ML-DFT-r2SCAN gives PrPO4 [P21/c] an E_form of -3.2 eV/atom.

ML-r2SCAN+rVV10 predicts that Bi3GaSe6 [P3m1, no. 156] has an E_form of -0.4 eV/atom.